Approximate values: calculated results with some random noise added.

At the approximate DFT-HSE06 level, the transition level ε(0/-) measured down from the CBM for the complex formed by nitrogen at the oxygen position and an oxygen vacancy defect in cuprous oxide (Pn-3m) is about 1.29 eV.
For the work of adhesion Wad for rigid separation for a crystalline NbRe gate on ZrO2, with 2 O/nm² at the interface (remark: a learned potential made the glass), the approximate DFT-r2SCAN value is about 2.5 J/m2.
The approximate DFT-HSE06 value of the metastable transition level ε(-/2-) measured down from the CBM for interstitial O next to interstitial O in monoclinic ZrO2 (P21/c) is about 3.32 eV.
Approximate PBE0 predicts the transition level ε(2-/4-) measured from the VBM for the complex formed by gallium at the hafnium position and yttrium at the zirconium position in HZO (Pc, atomically ordered alloy) (remark: Ga_Hf–Y_Zr(-4) can rearrange into a lower defect; some electrons of Ga_Hf–Y_Zr(-4) may be the host's own; the host may rearrange around Ga_Hf–Y_Zr(-4)) to be 5.39 eV.
The approximate r2SCAN+rVV10 functional places the ideal work of separation for a LaZn(110) (Pm-3m)/Si(110) (Fd-3m) junction (remark: this method failed a lab check: work of separation) at 2.69 J/m2.
What does approximate HSE06 + spin-orbit coupling give for the conduction-band edge of Al0.375Ga0.625As0.9375Sb0.0625 above that of In0.1875Al0.8125As of In0.1875Al0.8125As/Al0.375Ga0.625As0.9375Sb0.0625 on AlAs(001)? -0.08 eV.
With exchange and correlation described by approximate DFT-r2SCAN, the migration barrier in all three dimensions for migration of the indium interstitial in zinc blende aluminum arsenide (+3 charge state) is 1.72 eV.
At the approximate DFT-HSE06 level, the highest transition state energy for dopant hopping for diffusion of the S_Se-Vac_Se complex in bulk 2H-tungsten diselenide (neutral) is 3.4 eV.
Q: What is the approximate r2SCAN+rVV10 work of adhesion W_adh for rigid separation for monolayer PbI2 on Ti3C2Cl2? A: 0.40 J/m2.
For a system consisting of the Fe-on-Ga or Fe-on-In substitutional defect at the interface of In0.5Ga0.5As on (001) InP (areal density 1.43 × 10¹⁴ cm⁻²), the approximate DFT-HSE06 band offset shift (In0.5Ga0.5As − InP) is 0.0 eV.
